* Ba$_{3}$Ti$_{2}$O$_{7}$ (Fmm2): ML-r²SCAN glass limit of κ$_{lat}$ 1.05 W m⁻¹ K⁻¹
* La$_{3}$Mg$_{3}$Al$_{16}$Ag$_{8}$F (P4mm): ML-r²SCAN (remark: probably metallic, and in good metals electrons carry most of the heat) glass limit of κ$_{lat}$ 0.85 W m⁻¹ K⁻¹
* TmPd2Ge (Pnma): ML-r²SCAN (remark: probably metallic, and in good metals electrons carry most of the heat) glass limit of κ$_{lat}$ 0.700 W m⁻¹ K⁻¹
* Sc$_{7}$Ti$_{8}$Si$_{3}$N$_{5}$ (Amm2): ML-r²SCAN (remark: probably metallic, and in good metals electrons carry most of the heat) glass limit of κ$_{lat}$ 1.65 W m⁻¹ K⁻¹
* Ni$_{4}$PdGa$_{5}$ (P4/mmm): ML-r²SCAN (remark: probably metallic, and in good metals electrons carry most of the heat) glass limit of κ$_{lat}$ 0.98 W m⁻¹ K⁻¹
* VFeCo$_{4}$AgRh (R$\bar{3}$): ML-r²SCAN (remark: probably metallic, and in good metals electrons carry most of the heat) glass limit of κ$_{lat}$ 1.15 W m⁻¹ K⁻¹
* RbAcS$_{2}$ (R$\bar{3}$m): ML-r2SCAN+rVV10 glass limit of κ$_{lat}$ 0.443 W m⁻¹ K⁻¹
* Sr5Zn6 (Cmmm): ML-r²SCAN (remark: probably metallic, and in good metals electrons carry most of the heat) glass limit of κ$_{lat}$ 0.359 W m⁻¹ K⁻¹
* Cr$_{3}$W$_{2}$SbO$_{12}$ (P1): ML-r²SCAN glass limit of κ$_{lat}$ 1.54 W m⁻¹ K⁻¹
* Cs$_{3}$Gd$_{2}$(ClO$_{3}$)$_{3}$F$_{6}$ (C2/c): ML-r²SCAN glass limit of κ$_{lat}$ 0.574 W m⁻¹ K⁻¹
* Ti$_{28}$As$_{9}$Au$_{3}$C$_{8}$ (Cmcm): ML-r²SCAN (remark: probably metallic, and in good metals electrons carry most of the heat) glass limit of κ$_{lat}$ 1.32 W m⁻¹ K⁻¹
* Ba$_{2}$V$_{2}$O$_{7}$ (C2/m): ML-r²SCAN glass limit of κ$_{lat}$ 0.651 W m⁻¹ K⁻¹
* AlSn12AuN10 (P3m1): ML-r2SCAN+rVV10 (remark: probably metallic, and in good metals electrons carry most of the heat) glass limit of κ$_{lat}$ 0.729 W m⁻¹ K⁻¹
* V$_{5}$W$_{2}$Ir (I4/mmm): ML-r²SCAN (remark: probably metallic, and in good metals electrons carry most of the heat) glass limit of κ$_{lat}$ 1.14 W m⁻¹ K⁻¹
* ThCoAl4 (Cmcm): ML-r²SCAN (remark: probably metallic, and in good metals electrons carry most of the heat) glass limit of κ$_{lat}$ 1.01 W m⁻¹ K⁻¹
* CuPdF$_{4}$ (Pc): ML-r²SCAN glass limit of κ$_{lat}$ 0.87 W m⁻¹ K⁻¹
* Y$_{6}$MnO$_{3}$N$_{2}$ (C2/m): ML-r²SCAN (remark: probably metallic, and in good metals electrons carry most of the heat) glass limit of κ$_{lat}$ 1.22 W m⁻¹ K⁻¹
* Zn$_{5}$TeS$_{4}$ (P3m1): ML-r²SCAN glass limit of κ$_{lat}$ 0.745 W m⁻¹ K⁻¹
* TiNi$_{2}$Ge$_{5}$ (I4/mmm): ML-r²SCAN (remark: probably metallic, and in good metals electrons carry most of the heat) glass limit of κ$_{lat}$ 1.00 W m⁻¹ K⁻¹
* ZrO(SeO3) (Pnma): ML-r²SCAN glass limit of κ$_{lat}$ 1.00 W m⁻¹ K⁻¹
* VMnPb (Pnma): ML-r²SCAN (remark: probably metallic, and in good metals electrons carry most of the heat) glass limit of κ$_{lat}$ 0.548 W m⁻¹ K⁻¹
* NbIr (Pm$\bar{3}$m): ML-r²SCAN (remark: probably metallic, and in good metals electrons carry most of the heat) glass limit of κ$_{lat}$ 0.84 W m⁻¹ K⁻¹
* Ge$_{3}$Pd$_{4}$Bi (P4/mmm): ML-r²SCAN (remark: probably metallic, and in good metals electrons carry most of the heat) glass limit of κ$_{lat}$ 0.563 W m⁻¹ K⁻¹
* In(BF$_{4}$)F (C2/c): ML-r2SCAN+U glass limit of κ$_{lat}$ 0.651 W m⁻¹ K⁻¹
* MnFe$_{5}$B$_{3}$ (C2/m): ML-r²SCAN (remark: probably metallic, and in good metals electrons carry most of the heat) glass limit of κ$_{lat}$ 1.98 W m⁻¹ K⁻¹
* BaCoPtGe$_{2}$ (I$\bar{4}$m2): ML-r²SCAN (remark: probably metallic, and in good metals electrons carry most of the heat) glass limit of κ$_{lat}$ 0.543 W m⁻¹ K⁻¹
* BiSbS4 (C2/m): ML-r2SCAN+rVV10 glass limit of κ$_{lat}$ 0.459 W m⁻¹ K⁻¹
* MnHgO$_{3}$(TeO$_{3}$) (R3): ML-r2SCAN+rVV10 glass limit of κ$_{lat}$ 1.06 W m⁻¹ K⁻¹
* ErRhTl (P6$_{3}$/mmc): ML-r²SCAN (remark: probably metallic, and in good metals electrons carry most of the heat) glass limit of κ$_{lat}$ 0.453 W m⁻¹ K⁻¹
* Ni2Y7 (P-31m): ML-r²SCAN (remark: probably metallic, and in good metals electrons carry most of the heat) glass limit of κ$_{lat}$ 0.500 W m⁻¹ K⁻¹
* Cs$_{2}$AuPS$_{4}$ (Pbcm): ML-r2SCAN+rVV10 glass limit of κ$_{lat}$ 0.283 W m⁻¹ K⁻¹
* GaPdTl (P$\bar{6}$2m): ML-r²SCAN (remark: probably metallic, and in good metals electrons carry most of the heat) glass limit of κ$_{lat}$ 0.466 W m⁻¹ K⁻¹